Task: estimate the ML-r²SCAN+rVV10 result for Hg3PSe4Cl (P6_3mc).
Answer: vibrational free energy (50 K) 22.7 meV/atom

Task: estimate the ML-r²SCAN+rVV10 result for Ag2BiInO4 (P4/n).
Answer: vibrational free energy (50 K) 46.8 meV/atom

Task: estimate the ML-DFT (r2SCAN) result for KSc(TeO4)2 (P-1).
Answer: vibrational free energy (50 K) 68.6 meV/atom

Q: What does ML-DFT (r2SCAN) give for C13H13N (P2_1)?
A: The vibrational free energy (50 K) is 208.4 meV/atom.